Calculated results with some random noise added

Within approximate HSE06, a single Mg atom replacing Hf directly beside a single O vacancy in monoclinic HfO2 is found to have a binding energy of the complex formed via Mg_Hf(-2) + v_O(0) → Mg_Hf–v_O(-2) of -0.39 eV.